Estimates, from a fitted model

ML-estimated bandgap [eV]:
Pr2S5Si 2.78
Zn0.9Y0.1O 3.25
CaTm2S4 2.95
Cs2Si3HgSe8 2.42
SbBi3S6 1.28
In3SiAg3S8 2.22
Cu3NbS3.89Se0.11 2.56
TlSnAuS3 1.74
Na2SnH10O8 [No. 14] 5.02
K2CaBr4 6.43
Dy2Sc2P6PtO23 3.42
Sr2SiS2Se2 3.23
Na2Sm2SiO6 [No. 9] 5.32
EuSc2O4 2.75
Sr3Lu2Bi4O12 2.97
Ho2MgSn9Pt3S28 1.55
CsHo2Te6Au5S3 0.59
Ba2TbInS5 2.88
Rb2Cd3I8 3.16
Al0.7In0.3N 3.69
K3RbIrO4 1.05
Cs2ZnSe2 3.50
Cs0.03Li0.97I 5.99
LaCd4B3O10 3.75